Estimated by a model fitted to DFT

TiN (Fm-3m), Mo migration by the vacancy mechanism, rock-salt, on N's site, paired with a vacancy of N / estimated r²SCAN / migration barrier 3.74 eV
Si (Fd-3m, no. 227), Cr_{i} diffusion, diamond-cubic, singly negative / ML-HSE06 / migration barrier 0.75 eV
4H-CSi, P substitutional on C paired with a Fe substitutional on C / ML-HSE06 / binding energy (positive if bound) for neutral defects 1.54 eV
zincblende AsGa (F-43m, no. 216), Co interstitial paired with the As vacancy / ML-HSE06 / binding energy (positive if bound) for V_{As}′ + Co_{i}^{•} ⇌ (V_{As}-Co_{i})^{×} 1.19 eV
m-HfO2, N interstitial paired with a Ca substitutional on Hf / ML-HSE06 / binding energy (positive if bound) for Ca_{Hf}′′ + N_{i}^{••} ⇌ (Ca_{Hf}-N_{i})^{×} 1.7 eV
Cu2O (Pn-3m), Mo on Cu's site next to interstitial Ni / ML-HSE06 (remark: shallow levels aren't counted) / trap level E_t − E_v (+/2+) 0.17 eV
m-O2Zr, Cu interstitial paired with a Nb substitutional on Zr / surrogate HSE06 (remark: shallow levels aren't counted) / trap level E_t − E_v (3+/4+) 0.44 eV
alpha-Al2O3, Zr substitutional on Al paired with a Li substitutional on Al / estimated HSE06 / binding energy (positive if bound) for Li_{Al}′′ + Zr_{Al}^{•} ⇌ (Li_{Al}-Zr_{Al})′ 1.32 eV
wurtzite BeO (P6_3mc, no. 186), N interstitial paired with a Te substitutional on O / estimated HSE06 / binding energy (positive if bound) for Te_{O}^{×} + N_{i}^{×} ⇌ (Te_{O}-N_{i})^{×} 1.22 eV
zincblende GaP, N interstitial paired with a Be substitutional on Ga / ML-estimated HSE06 / binding energy (positive if bound) for Be_{Ga}′ + N_{i}′ ⇌ (Be_{Ga}-N_{i})′′ -0.12 eV
diamond-cubic Ge (Fd-3m), vacancy of Ge next to interstitial N / estimated HSE06 (remark: shallow levels aren't counted) / trap depth E_c − E_t (0/+) 0.71 eV
rutile SnO2 (P42/mnm), N on O's site next to Si on O's site / surrogate HSE06 / binding energy (positive if bound) for N_{O}^{×} + Si_{O}^{•••••} ⇌ (N_{O}-Si_{O})^{•••••} 2.95 eV
wurtzite GaN (P6_3mc, no. 186), gallium divacancy / estimated HSE06 (remark: shallow levels aren't counted) / trap level E_t − E_v (4-/3-) 2.67 eV
zincblende SZn (F-43m, no. 216), Zn vacancy paired with an As substitutional on Zn / estimated HSE06 (remark: shallow levels aren't counted) / trap depth E_c − E_t (3-/2-) 0.23 eV
GeO2 (P4_2/mnm, no. 136), As_{i} diffusion, rutile, net charge +5 / ML-estimated r²SCAN / migration barrier 1.29 eV
HfSiO4 (I41/amd), C on O's site next to interstitial Fe / ML-HSE06 / binding energy (positive if bound) for C_{O}^{×} + Fe_{i}^{•} ⇌ (C_{O}-Fe_{i})^{•} 2.49 eV